Estimates for ideal, clean interfaces

Fm-3m TiC(100) on P4/nmm ThOTe(001) by ML-predicted r²SCAN+rVV10 (remark: this method failed a lab check: work of separation) -> work of separation 0.43 J/m²
cubic hafnium dodecaboride (110)/CsCl-type HoMg(110) interface by ML-predicted r²SCAN+rVV10 -> work of separation 4.08 J/m²
cubic TiRu(100)/monoclinic Nb2Se(001) interface by ML-predicted r²SCAN+rVV10 -> work of separation 2.58 J/m²
Cmcm Hf3AlN(001) on P3121 GeO2(10-10) by ML-predicted r²SCAN+rVV10 (remark: this method failed a lab check: work of separation) -> work of separation 3.85 J/m²
interface between rhodium(111) and Ta-terminated ditantalum nitride (10−11) (ε-Fe2N structure) by ML-predicted r²SCAN+rVV10 (remark: this method has passed no lab check, and failed one on pairs that react) -> work of separation 5.66 J/m²
Cu3Au-type NbIr3(111)/D8m pentavanadium trisilicide (110) interface by ML-predicted r²SCAN+rVV10 -> work of separation 5.44 J/m²
P6/mmm CoSn(0001) on F-43m CdTe(111)A by ML-predicted r²SCAN+rVV10 (remark: this method failed a lab check: work of separation) -> work of separation 1.52 J/m²
hexagonal ruthenium(0001)/B32 LiGa(100) interface by ML-predicted r²SCAN+rVV10 -> work of separation 2.96 J/m²